Machine-learning estimates, not calculations

| Compound | Method | Remark | W_sep [J/m²] |
|---|---|---|---|
| P63/mmc Zr (0001)/R-3m RbLuO2 (0001) | ML-predicted r²SCAN+rVV10 | this method failed a lab check: work of separation | 0.47 |
| Fm-3m Cu(111) on P63/mmc InSe(0001) | ML-predicted r²SCAN+rVV10 | this method failed a lab check: work of separation | 0.8 |
| R-3c LaCuO3(01-12) on P63/mcm Ta5N6(10-10) | ML-predicted r²SCAN+rVV10 | - | 7.34 |
| C2/m CuAl (10-1)/Fddd RuAl2 (101) | ML-predicted r²SCAN+rVV10 | this method failed a lab check: work of separation | 2.91 |
| 4H SiC (11-20)/R-3c Cr2O3 (01-12) | ML-predicted r²SCAN+rVV10 | - | 3.68 |
| Fd-3m YNi2 (110)/P42/n Nb3Si (100) | ML-predicted r²SCAN+rVV10 | - | 4.08 |
| Pm-3m YbIn (111)/Pm-3m TlCl (110) | ML-predicted r²SCAN+rVV10 | this method failed a lab check: work of separation | 0.88 |
| Fm-3m Co2FeAl(100) on R-3m NaTmS2(10-14) | ML-predicted r²SCAN+rVV10 | this method failed a lab check: work of separation | 2.01 |
| Pm-3m CoAl (110)/I23 Bi12GeO20 (110) | ML-predicted r²SCAN+rVV10 | this method failed a lab check: work of separation | 1.79 |
| Cmmm Nb5B6(010) on Fm-3m Ir(110) | ML-predicted r²SCAN+rVV10 | - | 5.6 |
| I4/mcm W2B (001)/Pm-3m ScF3 (100) | ML-predicted r²SCAN+rVV10 | this method failed a lab check: work of separation | 0.95 |
| Cmcm SnSe (010)/Imma Zn2SnO4 (001) [spinel (100)] | ML-predicted r²SCAN+rVV10 | - | 1.07 |
| P42/mnm RuO2(100) on R-3m NaInS2(10-14) | ML-predicted r²SCAN+rVV10 | this method failed a lab check: work of separation | 0.48 |
| Fd-3m Ge (111)/P63mc InN (10-10) | ML-predicted r²SCAN+rVV10 | - | 2.09 |
| P63/mcm Zr5Al3C(10-10) on R-3c Al2O3(01-12) | ML-predicted r²SCAN+rVV10 | this method failed a lab check: work of separation | 1.47 |
| AgMg (110) coating on corundum-structured In2O3 (01−12) | ML-predicted r²SCAN+rVV10 | this method failed a lab check: a work of adhesion's change between two substrates | 1.83 |
| C2/m Nb2Se (100)/P42/nmc Nb4O5 (100) | ML-predicted r²SCAN+rVV10 | - | 2.42 |
| R-3m Pt2Te3 (0001)/Fm-3m VN (100) | ML-predicted r²SCAN+rVV10 | - | 0.73 |
| I-4 Cu2ZnSnS4 (001)/I41/amd In2S3 (001) | ML-predicted r²SCAN+rVV10 | - | 0.86 |
| P-6m2 ZrTe (10-11)/I4/m CsAgO (101) | ML-predicted r²SCAN+rVV10 | this method failed a lab check: work of separation | 1.26 |
| P-3m1 Ti2O (10-10)/P63/mmc Na3P (0001) | ML-predicted r²SCAN+rVV10 | this method failed a lab check: work of separation | 1.37 |
| P63/mcm Ti5Si3 (10-10)/Amm2 BaTiO3 (100) | ML-predicted r²SCAN+rVV10 | this method failed a lab check: work of separation | 3.41 |
| Im-3m K (100)/Fm-3m TbAs (100) | ML-predicted r²SCAN+rVV10 | - | 0.68 |
| P63/mmc Ru (10-11)/Fm-3m BaO (100) | ML-predicted r²SCAN+rVV10 | this method failed a lab check: work of separation | 1.15 |
| Pnma Sr3GeO (010)/P41212 SiO2 (001) | ML-predicted r²SCAN+rVV10 | - | 3.17 |
| Cmcm Pd3Te2 (010)/I4/mcm Hf2Ge (112) | ML-predicted r²SCAN+rVV10 | - | 3.39 |
| Fm-3m Ir (111)/P21/m Pt6Si5 (001) | ML-predicted r²SCAN+rVV10 | - | 4.62 |
| Fd-3m YPt2(100) on C2221 Y3TaO7(010) | ML-predicted r²SCAN+rVV10 | this method failed a lab check: work of separation | 2.79 |
| P63/mmc Ti (10-10)/Im-3m Fe (110) | ML-predicted r²SCAN+rVV10 | - | 5.35 |
| P4/mmm Ba2Nb5O9 (001)/Pnma CsPbBr3 (010) | ML-predicted r²SCAN+rVV10 | this method failed a lab check: work of separation | 0.89 |
| P4/mmm TaRu (101)/P21/m NbSe3 (10-1) | ML-predicted r²SCAN+rVV10 | - | 1.92 |
| Pm-3m ScPd3 (100)/P21/m ZrSe3 (001) | ML-predicted r²SCAN+rVV10 | this method failed a lab check: work of separation | 1.88 |